# A fitted model's guesses (not simulated directly)

crystal	theory	remark	E [GPa]
amorphous Si₂₁.₆B₈Y₅.₃Al₃O₅₀.₉N₁₁.₂	ML-r²SCAN+rVV10	a learned potential made the glass	87
amorphous Ti52Si21Mg16Al11 oxide	ML-r²SCAN+rVV10	a learned potential made the glass	109